# ML estimates for possibly hypothetical materials (not calculations)

## SnLi₂S₃ [#9]
ML-r2SCAN results
maximum longitudinal piezoelectric stress coefficient: 0.27 C/m²